Calculated results with some random noise added

Crystal	Case	Theory	Remark	(0/-) thermodynamic transition level above the valence band edge [eV]
monoclinic hafnium(IV) oxide	complex of Ca at the Hf position and Al at the Hf position	approximate HSE06	the host may rearrange around Al_Hf–Ca_Hf(0); the host may rearrange around Al_Hf–Ca_Hf(-1)	0.68